# Learned estimates of DFT results for real and hypothetical materials

We ran ML-r2SCAN on YAl₃Ge₃ (Cmc2₁) and found that its Drude plasma frequency is 1.9 eV.